Estimates, from a fitted model

For each compound: ML-estimated formation enthalpy [eV/atom]; ML-estimated atomic volume Ω [Å³]; ML-estimated Debye temperature Θ_D [K]; ML-estimated Young's modulus [GPa]
KICs2F2 is -2.49 31.2 162 24.2
Si6Cl4O2 (No. 14) is -1.10 22.8 283 33.5
rubidium hexafluorotitanate(IV) (Rb2TiF6) is -3.44 16.41 251 35.7
Sc2Ge2S7 is -1.20 22.3 302 59
Na2NbCoH4O7 is -1.76 9.79 448 85
Na7PS6 is -1.19 22.1 294 33.9
Ti1.8Fe0.2O3 is -3.06 10.56 631 203
V2Ge3 is -0.22 14.75 460 229
Ho5O7 (C2/m) is -3.93 13.94 380 176
Rb2LaAs2ClO7 is -2.29 18.60 279 55
CoCl3O12 (P63/m) is -0.28 13.62 280 30.9
Be2ZnN2 is -0.86 8.45 767 274
InO4 is -0.81 12.73 372 91
FeH8TeO8 is -1.14 9.06 392 51
NaCu0.4Sn1.6O4 (No. 62) is -1.83 12.14 450 138
FeIO is -1.05 21.1 211 49.2